According to ML-DD-RSH-CAM, a S monovacancy (V_S) in Cu2HgSiS4 (space group Pmn21, no. 31) (remark: further charges may be stable) has an E(0/−1) - E_VBM of 1.9 eV.
At the ML-r2SCAN with HSE06 band edges level, K incorporated on the Ba sublattice (K_Ba) in BaGeSi3O9 (space group P-6c2, no. 188) (remark: further charges may be stable) shows an E(0/−1) - E_VBM of 1.3 eV.
According to ML-HSE06, Cr incorporated on the W sublattice (Cr_W) in cubic HfW2O8 (remark: further charges may be stable) has an E(0/−1) - E_VBM of 2.7 eV.
According to ML-r2SCAN+rVV10 with HSE06 band edges, a F monovacancy (V_F) in Mg2BrF3 (space group R-3m, no. 166) (remark: further charges may be stable) has an E(0/−1) - E_VBM of 5.6 eV.
At the ML-r2SCAN with HSE06 band edges level, Cr incorporated on the Al sublattice (Cr_Al) in ordered AlSb0.125As0.875 (space group F-43m, no. 216) (remark: further charges may be stable) shows an E(0/−1) - E_VBM of 1.2 eV.
According to ML-r2SCAN with HSE06 band edges, U vacancy in Na3YU2Te6 (space group C2/m) (remark: further charges may be stable) has an E(0/−1) - E_VBM of 0.4 eV.
According to ML-HSE06, N on O's site in SrSc2O4 (space group Cmcm) (remark: further charges may be stable) has an E(0/−1) - E_VBM of 1.9 eV.
According to ML-r2SCAN with HSE06 band edges, N on the W site (N_W) in Mg3WN4 (space group Pmn21, no. 31) (remark: further charges may be stable) has an E(0/−1) - E_VBM of 2.7 eV.
According to ML-HSE06, S vacancy in KAg3S2 (space group Fd-3m) (remark: further charges may be stable) has an E(0/−1) - E_VBM of 2.4 eV.
According to ML-r2SCAN with HSE06 band edges, Cl incorporated on the Te sublattice (Cl_Te) in CdTe (space group F-43m, no. 216) (remark: further charges may be stable) has an E(0/−1) - E_VBM of 1.6 eV.
At the ML-DD-RSH-CAM level, Ge on the S site (Ge_S) in ordered Tl2Ge0.5Si0.5S3 (space group P1, no. 1) (remark: further charges may be stable) shows an E(0/−1) - E_VBM of 1.6 eV.
At the ML-HSE06 level, the Sn self-interstitial (Sn_i) in Sr6SnO8 (space group Fm-3m, no. 225) (remark: further charges may be stable) shows an E(0/−1) - E_VBM of 4.0 eV.
According to ML-HSE06, a Gd monovacancy (V_Gd) in RaGdCuS3 (space group Cmcm, no. 63) (remark: further charges may be stable) has an E(0/−1) - E_VBM of 0.4 eV.
At the ML-r2SCAN+rVV10 with HSE06 band edges level, a Cs monovacancy (V_Cs) in ordered Cs0.5K0.5DyCdTe3 (space group Amm2, no. 38) (remark: further charges may be stable; 4f levels left out) shows an E(0/−1) - E_VBM of 0.1 eV.
According to ML-r2SCAN with HSE06 band edges, K incorporated on the Ba sublattice (K_Ba) in BaSc2O4 (space group Cmcm, no. 63) (remark: further charges may be stable) has an E(0/−1) - E_VBM of 0.8 eV.
According to ML-r2SCAN with HSE06 band edges, P incorporated on the Ge sublattice (P_Ge) in Mg2GeO4 (space group Fd-3m, no. 227) (remark: further charges may be stable) has an E(0/−1) - E_VBM of 5.1 eV.
According to ML-r2SCAN with HSE06 band edges, a Cu monovacancy (V_Cu) in NdCuS2 (space group P21/c, no. 14) (remark: further charges may be stable; 4f levels left out) has an E(0/−1) - E_VBM of 0.0 eV.
At the ML-HSE06 level, a S monovacancy (V_S) in PbHgSF (space group P4/nmm, no. 129) (remark: further charges may be stable) shows an E(0/−1) - E_VBM of 1.0 eV.
According to ML-HSE06, Si incorporated on the B sublattice (Si_B) in Ba3(BO3)As (space group P63/mmc, no. 194) (remark: further charges may be stable) has an E(0/−1) - E_VBM of 1.1 eV.
According to ML-HSE06, As incorporated on the S sublattice (As_S) in ordered MgSe0.75S0.25 (space group Pmn21, no. 31) (remark: further charges may be stable) has an E(0/−1) - E_VBM of 1.7 eV.
According to ML-HSE06, C incorporated on the N sublattice (C_N) in ZnAlON (space group Pmc21, no. 26) (remark: further charges may be stable) has an E(0/−1) - E_VBM of 1.7 eV.
According to ML-HSE06, Cl incorporated on the O sublattice (Cl_O) in SrGa2O4 (space group P21/c, no. 14) (remark: further charges may be stable) has an E(0/−1) - E_VBM of 4.2 eV.
According to ML-DD-RSH-CAM, a S monovacancy (V_S) in Hf3S13 (space group P1, no. 1) (remark: further charges may be stable) has an E(0/−1) - E_VBM of 1.9 eV.
At the ML-r2SCAN with HSE06 band edges level, N on O's site in Y2O3 (space group C2/m) (remark: further charges may be stable) shows an E(0/−1) - E_VBM of 2.0 eV.